crystal; symmetry; case; method; remark; result
BaSr7Ti8O24; Pm-3m; -; ML-DFT (r2SCAN); -; CBM effective mass 0.71 m₀
HfPd6Pt (100); P4/mmm; -; ML-DFT (r2SCAN); -; surface energy γ 1.82 J m-2
NaYTe2; R-3m; N on Te's site, in the growth that favours it most; ML-r2SCAN+rVV10 with HSE06 band edges; further charges may be stable; formation energy for EF in the middle of the band gap 1.09 eV
AlSb0.75As0.25/MgSe0.75S0.25 heterojunction, (110) orientation, at the in-plane lattice constant of InAs0.3125P0.6875; -; -; ML-HSE06+SOC; this method failed a lab check; VBO (first layer − the second layer) 2.36 eV
cubic YPt3(111)/L12 NbRh3(111) interface; -; -; ML-r2SCAN+rVV10; this method failed a lab check; separation work 4.62 J m-2
glassy SiBAlOxNy (Si:B:Al = 49:37:14, O:N = 31:69); -; -; ML-r2SCAN+rVV10; a learned potential made the glass; mass density 2.65 g cm⁻³
Sc2Ge (210); Pnma; -; ML-RPBE; -; ΔE_ads(CO) at the RPBE level -2.43 eV
amorphous K80Ta20 oxide; -; -; ML-r2SCAN+rVV10; a learned potential made the glass; energy of formation -2.26 eV per atom
NaAl2Cd6GaAu2S12; P1; -; ML-hybrid DFT (HSE06); -; ion-clamped dielectric constant 5.26
TbSF; P4/nmm; Nd-on-Tb substitution; ML-r2SCAN with HSE06 band edges; "further charges may be stable; 4f levels left out"; trap level Et − Ev (0/+) 0.01 eV
V6Mo5Ir; Immm; -; ML-DFT (r2SCAN); -; ħω_p (r²SCAN) 5.70 eV
glassy Ge12P8S36Sb44; -; -; ML-r2SCAN with HSE06's shift; "a learned potential made the glass; this method failed a lab check"; estimated Tauc bandgap Eg 0.57 eV